Neural-network predictions.

We ran ML-r2SCAN meta-GGA on a neutral Al vacancy defect in Al2Nb3 (space group P4/mbm, no. 127) (Al-rich) and found that its energy of formation is 3.56 eV.
When a neutral Sb vacancy defect in Fe2Ni13TaSb4 (space group C2/m, no. 12) (Sb-rich) is calculated with ML-r2SCAN meta-GGA, the energy of formation is 1.85 eV.
We ran ML-r2SCAN meta-GGA on a neutral N vacancy defect in Ti2CrNaN4 (space group Imma, no. 74) (N-rich) and found that its energy of formation is 1.48 eV.
When a neutral Si vacancy defect in CoTiSi (space group Pnma, no. 62) (Si-rich) is calculated with ML-r2SCAN meta-GGA, the energy of formation is 4.04 eV.
We ran ML-r2SCAN meta-GGA on a neutral Ir vacancy defect in Ir6SrSiAs3 (space group P-6m2, no. 187) (Ir-rich) and found that its energy of formation is 0.03 eV.
When a neutral S vacancy defect in CuNiS2 (space group C2/m, no. 12) (S-rich) is calculated with ML-r2SCAN meta-GGA, the energy of formation is 1.69 eV.
When a neutral Co vacancy defect in Co3TeO6 (tricobalt tellurate) (space group R3, no. 146) (Co-rich) is calculated with ML-r²SCAN+U, the energy of formation is 3.61 eV.
We ran ML-r2SCAN meta-GGA on a neutral N vacancy in Ti4In2CN (space group P-3m1) (N-rich) and found that its energy of formation is 4.59 eV.
We ran ML-r²SCAN+rVV10 on a neutral Hg vacancy defect in ZnHgSe2 (space group Pmn21, no. 31) (Hg-rich) and found that its energy of formation is 1.67 eV.
When a neutral O vacancy in SnO2 (space group P-3m1) (O-rich) is calculated with ML-r²SCAN+rVV10, the energy of formation is 3.90 eV.
When a neutral Pd vacancy in Mn3Pd4Ag (space group Pmmm) (Pd-rich) is calculated with ML-r2SCAN meta-GGA, the energy of formation is 1.85 eV.
When a neutral Tl vacancy defect in Tl3Yb8 (space group P-1, no. 2) (Tl-rich) is calculated with ML-r2SCAN meta-GGA, the energy of formation is 2.05 eV.
We ran ML-r2SCAN meta-GGA on a neutral N vacancy in MgTa3N6 (space group P63/mcm) (N-rich) and found that its energy of formation is -0.78 eV.
When a neutral S vacancy in Cd4W3S7 (space group P21) (S-rich) is calculated with ML-r2SCAN meta-GGA, the energy of formation is 3.03 eV.
When a neutral Ca vacancy in CaPd2As2 (space group I4/mmm) (Ca-rich) is calculated with ML-r2SCAN meta-GGA, the energy of formation is 3.42 eV.
We ran ML-r2SCAN meta-GGA on a neutral S vacancy in CuIn2S4 (space group I-4) (S-rich) and found that its energy of formation is 0.96 eV.
When a neutral S vacancy defect in Bi2Ga2Sr8S7 (space group P-3m1, no. 164) (S-rich) is calculated with ML-r²SCAN+rVV10, the energy of formation is 5.11 eV.
We ran ML-r2SCAN meta-GGA on a neutral O vacancy defect in Ca2SiO4 (dicalcium silicate) (space group Pnma, no. 62) (O-rich) and found that its energy of formation is 6.33 eV.
We ran ML-r²SCAN+rVV10 on a neutral Se vacancy defect in Ca6AcLiSe6S2 (space group P1, no. 1) (Se-rich) and found that its energy of formation is 5.10 eV.
We ran ML-r²SCAN0 on a neutral O vacancy defect in InPO4 (indium phosphate) (space group I41/amd, no. 141) (O-rich) and found that its energy of formation is 4.78 eV.
We ran ML-r²SCAN+rVV10 on a neutral Mg vacancy in Cu2MgGeTe4 (space group I-42m) (Mg-rich) and found that its energy of formation is 2.22 eV.
When a neutral Mn vacancy defect in Mn2LaSi2 (space group I4/mmm, no. 139) (Mn-rich) is calculated with ML-r2SCAN meta-GGA, the energy of formation is 1.80 eV.
We ran ML-r2SCAN meta-GGA on a neutral C vacancy defect in InC2 (space group P21/m, no. 11) (C-rich) and found that its energy of formation is 2.22 eV.
We ran ML-r2SCAN meta-GGA on a neutral Ra vacancy defect in GdZrRa2O6 (space group I4/m, no. 87) (Ra-rich) and found that its energy of formation is 8.22 eV.